Estimates, from a fitted model

compound | ML-estimated lattice constant a [Å]
SrCu2TeO12 (P-31m): 8.3
EuAlSn (P63/mmc): 4.52
PV3 (Pm-3n): 5.78
Zr0.92H0.08N0.96 (Fm-3m): 5.07
Ba2InCuS4 (F-43m): 7.8
Ca6C5Pb (P63/mcm): 7.6
LuNiB (P42/mmc): 5.23
TiMn3Ag2O8 (Fd-3m): 9.0
V0.16Mo0.84N1.03 (Fm-3m): 5.36
Ba3LaGeReWO12 (R-3m): 8.0
Ba8Ir7O22 (R-3m): 5.81
Mn2.91Fe0.09O4 (I41/amd): 7.0
MnNiAg2O4 (Fd-3m): 5.16
Tb7GaI12 (R-3): 12.0
Ni0.5Ir0.5Ta2 (P-3m1): 5.81
Ba2NiTe0.61W0.39O6 (I4/m): 6.4